Estimated by a model fitted to DFT

Crystal  Symmetry  Case  Method  Migration barrier [eV]
boron arsenide  #216  interstitial zirconium diffusion, zinc-blende, net charge 0  estimated r2SCAN  2.67
silicon  -  interstitial tantalum diffusion, triply positive  surrogate r2SCAN  1.78
hafnium oxide  #14  interstitial silicon diffusion, monoclinic, doubly positive  ML-r2SCAN  2.58
CaF2  Fm-3m  Si migration by the vacancy mechanism, fluorite-type, on Ca's site, paired with a vacancy of Ca, charge -2  estimated HSE06  1.61
beryllium oxide  #186  vacancy-mediated carbon diffusion on the oxygen sublattice, wurtzite, net charge 0  ML-estimated r2SCAN  3.31
zinc oxide  -  interstitial nickel diffusion, net charge 0  surrogate HSE06  0.78
cadmium telluride  -  interstitial argon diffusion, net charge 0  ML-estimated r2SCAN  0.74
lanthanum oxide  #164  interstitial tin diffusion, hexagonal, doubly positive  ML-estimated HSE06  1.1